ML-r²SCAN+rVV10 gives glassy (Hf₀.₆₄Si₀.₃Zr₀.₀₆)O₂ (remark: a learned potential made the glass) a per-atom formation energy of -3.47 eV atom⁻¹.

ML-DFT (r2SCAN) predicts that amorphous nickel-tungsten-barium (71 at.% Ni, 20 at.% W and 9 at.% Ba) (remark: a learned potential made the glass) has a per-atom formation energy of 0.14 eV atom⁻¹.

ML-r²SCAN+rVV10 predicts that glassy germanium-tellurium-selenium (40 at.% Ge, 17 at.% Te and 43 at.% Se) (remark: a learned potential made the glass) has a per-atom formation energy of -0.10 eV atom⁻¹.

ML-r²SCAN+rVV10 gives glassy ITZO (Zn:In:Sn = 46:43:11) (remark: a learned potential made the glass) a per-atom formation energy of -1.68 eV atom⁻¹.

ML-r²SCAN+rVV10 predicts that glassy Zn-Ta-Si-O (cation ratio Zn:Ta:Si = 49:40:11) (remark: a learned potential made the glass) has a per-atom formation energy of -2.51 eV atom⁻¹.

ML-r²SCAN+rVV10 predicts that glassy germanium-tellurium-selenium (8 at.% Ge, 37 at.% Te and 55 at.% Se) (remark: a learned potential made the glass) has a per-atom formation energy of 0.04 eV atom⁻¹.

ML-r²SCAN+rVV10 gives amorphous Si86Ca14 oxynitride with 6% N (remark: a learned potential made the glass) a per-atom formation energy of -2.88 eV atom⁻¹.

ML-r²SCAN+rVV10 gives glassy (Ti₀.₅₂Hf₀.₄₈)O₂ (remark: a learned potential made the glass) a per-atom formation energy of -3.51 eV atom⁻¹.

ML-r²SCAN+rVV10 predicts that glassy Ti-Sc-Ge-O (cation ratio Ti:Sc:Ge = 66:30:4) (remark: a learned potential made the glass) has a per-atom formation energy of -3.39 eV atom⁻¹.

ML-DFT (r2SCAN) gives amorphous Co57B36Fe7 (remark: a learned potential made the glass) a per-atom formation energy of -0.04 eV atom⁻¹.

ML-r²SCAN+rVV10 predicts that amorphous Al52Fe41Ti7 oxide (remark: a learned potential made the glass) has a per-atom formation energy of -2.81 eV atom⁻¹.

ML-r²SCAN+rVV10 predicts that glassy Ta-La-Lu-O (cation ratio Ta:La:Lu = 65:23:12) (remark: a learned potential made the glass) has a per-atom formation energy of -3.31 eV atom⁻¹.

ML-r²SCAN+rVV10 gives glassy silicon-arsenic-sulfur (68 at.% Si, 6 at.% As and 26 at.% S) (remark: a learned potential made the glass) a per-atom formation energy of -0.11 eV atom⁻¹.

ML-r²SCAN+rVV10 predicts that glassy Al/Ti-doped HfO₂ (16 cation % Al and 4 cation % Ti) (remark: a learned potential made the glass) has a per-atom formation energy of -3.64 eV atom⁻¹.

ML-r²SCAN+rVV10 gives amorphous Ta56Ti31W13 oxide (remark: a learned potential made the glass) a per-atom formation energy of -2.98 eV atom⁻¹.

ML-DFT (r2SCAN) gives amorphous calcium-aluminum-palladium-silicon (58 at.% Ca, 21 at.% Al, 17 at.% Pd and 4 at.% Si) (remark: a learned potential made the glass) a per-atom formation energy of -0.26 eV atom⁻¹.

ML-DFT (r2SCAN) predicts that amorphous Co80B17Ta3 (remark: a learned potential made the glass) has a per-atom formation energy of 0.04 eV atom⁻¹.

ML-r²SCAN+rVV10 gives amorphous Al63Hf24Sr13 oxynitride with 42% N (remark: a learned potential made the glass) a per-atom formation energy of -2.50 eV atom⁻¹.

ML-r²SCAN+rVV10 gives amorphous Sn76In18Cu6 oxide (remark: a learned potential made the glass) a per-atom formation energy of -1.73 eV atom⁻¹.

ML-r²SCAN+rVV10 gives glassy gallium-indium-arsenic-selenium (17 at.% Ga, 7 at.% In, 29 at.% As and 47 at.% Se) (remark: a learned potential made the glass) a per-atom formation energy of -0.31 eV atom⁻¹.

ML-r²SCAN+rVV10 gives glassy gallium-arsenic-tellurium-selenium (21 at.% Ga, 40 at.% As, 35 at.% Te and 4 at.% Se) (remark: a learned potential made the glass) a per-atom formation energy of -0.10 eV atom⁻¹.

ML-r²SCAN+rVV10 predicts that glassy Ta-Sr-La-O (cation ratio Ta:Sr:La = 50:29:21) (remark: a learned potential made the glass) has a per-atom formation energy of -3.33 eV atom⁻¹.

ML-r²SCAN+rVV10 gives glassy Si-Ti-Zn-Ca-O (cation ratio Si:Ti:Zn:Ca = 49:31:12:8) (remark: a learned potential made the glass) a per-atom formation energy of -2.99 eV atom⁻¹.

ML-r²SCAN+rVV10 gives glassy aluminum-arsenic-sulfur (38 at.% Al, 26 at.% As and 36 at.% S) (remark: a learned potential made the glass) a per-atom formation energy of -0.75 eV atom⁻¹.

ML-r²SCAN+rVV10 predicts that amorphous Hf93Lu7 oxide (remark: a learned potential made the glass) has a per-atom formation energy of -3.74 eV atom⁻¹.

ML-r²SCAN+rVV10 predicts that glassy cobalt-hydrogen (69 at.% Co and 31 at.% H, mass density 2.191 g cm⁻³) (remark: a learned potential made the glass) has a per-atom formation energy of 0.25 eV atom⁻¹.

ML-r²SCAN+rVV10 predicts that amorphous Al49Si30B21 oxide (remark: a learned potential made the glass) has a per-atom formation energy of -2.96 eV atom⁻¹.

ML-r²SCAN+rVV10 gives amorphous Zr32Ti30Y20Hf18 oxide (remark: a learned potential made the glass) a per-atom formation energy of -3.64 eV atom⁻¹.

ML-r²SCAN+rVV10 predicts that glassy Si-Nb-B-O (cation ratio Si:Nb:B = 65:31:4) (remark: a learned potential made the glass) has a per-atom formation energy of -2.89 eV atom⁻¹.

ML-DFT (r2SCAN) gives amorphous cobalt-nickel-niobium-phosphorus (29 at.% Co, 24 at.% Ni, 14 at.% Nb and 33 at.% P) (remark: a learned potential made the glass) a per-atom formation energy of -0.44 eV atom⁻¹.

ML-DFT (r2SCAN) gives amorphous Co46Fe15La21P18 (remark: a learned potential made the glass) a per-atom formation energy of -0.33 eV atom⁻¹.

ML-r²SCAN+rVV10 gives amorphous Si63K26Zn11 oxide (remark: a learned potential made the glass) a per-atom formation energy of -2.74 eV atom⁻¹.